Estimates for ideal, clean interfaces

| Compound | Functional | Work per unit area to separate the interface into two free surfaces [J m⁻²] |
|---|---|---|
| Zr3AlN(010) (Cmcm)/V3S(110) (I-42m) | surrogate r²SCAN+rVV10 | 3.43 |
| CoSn2(101) (I4/mcm)/TaN(100) (Fm-3m) | surrogate r²SCAN+rVV10 | 1.68 |
| Co2FeSi(111) (Fm-3m)/Ta(100) (Im-3m) | surrogate r²SCAN+rVV10 | 5.35 |
| Mg2Si(111) (Fm-3m)/BaTe3(100) (P-421m) | surrogate r²SCAN+rVV10 | 1.12 |